Surrogate-model predictions for materials that may not exist.

[ML-r2SCAN meta-GGA] Pd₈BiSb₂ [P1̄, no. 2]: K0 = 134 GPa